Rough figures, taken from calculations and perturbed at random

We ran approximate HSE06 hybrid DFT on the complex formed by a Mg-for-Al substitution and a H interstitial in alpha-aluminum(III) oxide and found that its transition level (0/−2) above E_v is 5.99 eV.
When the complex formed by a N-for-O substitution and an O vacancy in indium gallium zinc oxide (InGaZnO4) (space group P2/m, #10) (ordered alloy structure) is calculated with approximate HSE06 hybrid DFT (remark: N_O–v_O(+6) may not be converged; the host may rearrange around N_O–v_O(+4); N_O–v_O(+4) may not be converged), the transition level (+6/+4) above E_v is 0.38 eV.
We ran approximate HSE06 hybrid DFT on the complex formed by a H interstitial and a H interstitial in A-lanthanum sesquioxide and found that its transition level (0/−2) above E_v is 3.7 eV.
When the complex formed by an Al-for-Zr substitution and an O vacancy in monoclinic zirconium(IV) oxide is calculated with approximate HSE06 hybrid DFT (remark: at or just beyond a band edge in HSE06), the double acceptor level (−1/−2) above E_v is 4.83 eV.
We ran approximate HSE06 hybrid DFT on the complex formed by an Al-for-Si substitution and a Sn-for-Si substitution in alpha-quartz silicon(IV) oxide (remark: some electrons of Al_Si–Sn_Si(-2) may be the host's own) and found that its double acceptor level (−1/−2) above E_v is 7.1 eV.
When Ta on Hf's site next to Zr on Hf's site in HfO2 (space group Pca21) is calculated with approximate HSE06 hybrid DFT (remark: some electrons of Ta_Hf–Zr_Hf(-4) may be the host's own), the transition level (−3/−4) above E_v is 5.23 eV.
We ran approximate HSE06 hybrid DFT on the complex formed by an Al-for-Y substitution and a Si-for-Y substitution in cubic yttrium sesquioxide (remark: the host may rearrange around Al_Y–Si_Y(+3)) and found that its triple donor level (+3/+2) above E_v is 0.37 eV.
We ran approximate HSE06 hybrid DFT on the complex formed by a F-for-O substitution and a N-on-O antisite in sinoite (disilicon dinitride oxide) (remark: F_O–N_O(-2) has rearranged away from the named sites) and found that its transition level (0/−2) above E_v is 4.53 eV.